Rough figures, taken from calculations and perturbed at random

Crystal; Symmetry; System; Method; Remark; Result
monoclinic HfO₂; -; defect pair of substitutional S on the O site and an interstitial F atom (S_O–Fᵢ); approximate HSE06; S_O–F_i can rearrange into a lower defect; E(+/-) - E_VBM 2.46 eV
α-Al2O3; R-3c; Cl on O's site next to a vacancy of O; approximate HSE06; -; E(2+/+) - E_VBM 3.56 eV